{"compound": "ScZn", "space_group": "Pm-3m", "method": "ML-r²SCAN", "elastic stiffness C12 [GPa]": 65}
{"compound": "LaRh2GeN", "space_group": "Cmcm", "method": "ML-r²SCAN", "reflectance at 633 nm [%]": 52}
{"compound": "CaLa4ON4", "space_group": "I4/m", "method": "ML-r2SCAN shifted to the HSE06 gap", "RI at 589 nm (polarization ⊥ c)": 2.9}
{"compound": "Ag2CaSiS4", "space_group": "I-4", "method": "ML-r2SCAN+rVV10", "electron effective mass along [001] [mₑ]": 0.3}